Estimated by a model fitted to DFT

Formula & System & Method & Remark & Trap level E_t − E_v (-2/-1) [eV] \\
\hline
monoclinic HfO₂ & interstitial Cu atom complexed with an interstitial Na atom & ML-estimated HSE06 hybrid DFT & shallow levels aren't counted & 5.67 \\